Mn3S3W2O16 (P1) / ML-r2SCAN+U shifted to the HSE06 gap / 589 nm birefringence: 0.082
AlTiSbO6 (P4_2nm) / ML-r2SCAN+U shifted to the HSE06 gap / 589 nm birefringence: 0.119
La3AgSiTe7 (P6_3) / ML-r2SCAN shifted to the HSE06 gap / 589 nm birefringence: 0.102
Ca2YInO5 (Cmc2_1) / ML-r2SCAN shifted to the HSE06 gap / 589 nm birefringence: 0.040